Estimates, from a fitted model

Bi3H6Cu3S3O14 has an ML-estimated atomic volume Ω of approximately 12.28 Å³. CoGe2InYb2 has an ML-estimated atomic volume Ω of approximately 20.4 Å³. Ce$_2$CdTe$_2$O$_2$ has an ML-estimated atomic volume Ω of approximately 23.7 Å³. AsIrC2O2F6 has an ML-estimated atomic volume Ω of approximately 15.88 Å³.